None of the values below was calculated or measured; each is a machine-learned estimate of what the named method would yield. Some random noise has been added.

The estimated HSE06 data give the defect-pair binding energy for a defect pair in GeO2 (P3121) with interstitial Hf next to substitutional Co on the Ge site (remark: all defects neutral) as about 5.18 eV.
For reference, the estimated HSE06 defect-pair binding energy for the O-on-As substitution adjacent to Be occupying one In site in InGaAs2 (P-4m2) (remark: all defects neutral) is 0.40 eV.
Q: What is the estimated HSE06 defect-defect binding energy for the Cl_i defect next to substitutional Nb on the Al site in wurtzite AlN (remark: all defects neutral)? A: 3.7 eV.
The pair binding energy that estimated HSE06 assigns to substitutional La on the Ga site paired with the vanadium interstitial at nearest-neighbour distance in GaN (remark: all defects neutral) is 1.09 eV.
For InP with the Sn-on-In substitution sitting right next to the Ta interstitial, we find the estimated HSE06 pair binding strength (energy by which the neutral pair lies below its separate neutral constituents) to be 0.29 eV.
The estimated HSE06 prediction for the pair binding energy (energy of the isolated neutral defects minus that of the neutral pair) of a complex of the Li interstitial and the Pd interstitial at nearest-neighbour separation in bixbyite In2O3 is about 0.9 eV.
Within the estimated HSE06 approximation, the neutral-state binding energy for a complex of H on the O sublattice and a single Cd atom replacing Be at nearest-neighbour separation in wurtzite BeO takes the value 1.83 eV.
